Neural-network predictions for materials that may not exist

In4PH4Cl5 in P2 / ML-r2SCAN+rVV10 / B0 15.7 GPa
SrLa2Tm9Si2S8 in P4/mmm / ML-r2SCAN / B0 86 GPa
La4InPd4Pb in Cmmm / ML-r2SCAN / B0 71 GPa
Au2Be in I4/mmm / ML-r2SCAN / B0 152 GPa
Y2Zn2TaN5 in P1 / ML-r2SCAN / B0 148 GPa
Y3Ni2B7 in R-3m / ML-r2SCAN / B0 168 GPa
Ca3MgZr14N18 in Cmc21 / ML-r2SCAN+rVV10 / B0 223 GPa
Nd2InTe in Cmcm / ML-r2SCAN+rVV10 / B0 61 GPa